Machine-learning estimates, not calculations

P63/mmc Co(0001) on P-3m1 SrMg2As2(0001) was studied in ML-predicted r²SCAN+rVV10 (remark: this method failed a lab check: work of separation), where its work of interfacial separation equals 1.39 J/m². Within ML-predicted r²SCAN+rVV10, a cubic SnF3(111)/SiC(111)B [F-43m] junction is found to have a work of interfacial separation of 1.84 J/m². Within ML-predicted r²SCAN+rVV10, an orthorhombic AlGaN2(010) [wurtzite (10-10)]/trigonal PtS2(0001) junction is found to have a work of interfacial separation of 0.47 J/m². Within ML-predicted r²SCAN+rVV10, the interface between Ga(010) and HfO2(−111) (baddeleyite type) (remark: this method failed a lab check: a work of adhesion's change between two substrates) is found to have a work of separation (WoS) of 0.98 J/m².